ML-r2SCAN meta-GGA gives the (010) CaLaGe3 surface (Fmmm) a vacuum work function of 2.4 eV.

ML-r2SCAN meta-GGA gives FeMoAl12 (Amm2) a room-temperature resistivity of 47 micro-ohm cm.

ML-r2SCAN+rVV10 gives Si6H13PS4 (P21) an elastic shear modulus of 5 GPa.

ML-r2SCAN+rVV10 predicts that monolayer PtS2 on Al(111) has a Wad (unrelaxed) of 0.8 J/m².

ML-GGA-PBEsol predicts that neutral V_Ag in Ag3Pb (P4/n) (Ag-rich regime) has a formation energy of 0.4 eV.

ML-r2SCAN+rVV10 with HSE06 band edges predicts that Zn_Cu in Cu2CdGeTe2Se2 (Fmm2) (remark: further charges may be stable) has a trap level Et − Ev (+/0) of 0.6 eV.

ML-r2SCAN meta-GGA gives the (211) Co2GaPt surface (Fm-3m) a vacuum work function of 4.6 eV.

ML-r2SCAN+rVV10 with HSE06 band edges gives Cd on Ca's site in CaCd4Te5 (R3m) (in the growth that favours it most) (remark: further charges may be stable) a formation energy (EF = Eg/2) of -0.1 eV.

ML-HSE06 hybrid DFT gives ZnCu2Ga3O6 (P63/mmc) a predicted band gap Eg of 0.2 eV.

ML-HSE06 + SOC predicts that the junction between In0.125Al0.3125Ga0.5625As and Ga0.4375In0.5625P on a (110) Ge substrate (remark: this method failed a lab check) has a valence band lineup (In0.125Al0.3125Ga0.5625As measured from In0.5625Ga0.4375P) of 0.3 eV.

ML-r2SCAN+rVV10 gives the (100) RbSnPO4 surface (P21/m) a surface energy γ of 0.2 J/m².

ML-r2SCAN+rVV10 predicts that orthorhombic Ag3Sn(100) deposited on cubic Sc2O3(100) (remark: this method failed a lab check) has a work of interfacial separation of 1.0 J/m².

ML-HSE06 hybrid DFT predicts that the (210) LiGaGeO4 surface (I-4) (from the bulk band edges) has a VBM depth below vacuum of 9.1 eV.

ML-HSE06 hybrid DFT predicts that TlH3Se2O6 (Pbcn) has a predicted band gap Eg of 5.0 eV.

ML-r2SCAN+rVV10 gives MgSe (P63/m) (remark: without LO-TO splitting) an ω_max(Γ) of 351 cm-1.

ML-r2SCAN meta-GGA gives the (100) surface of Ni4Be2Zn (I4mm) a vacuum work function of 4.5 eV.